Q: What does ML-hybrid DFT (HSE06) give for Zn₂WZrO₆ [P4bm]?
A: The estimated band gap is 1.58 eV.

Q: What does ML-hybrid DFT (HSE06) give for CaMn₂O₄ [I4₁/a]?
A: The estimated band gap is 3.13 eV.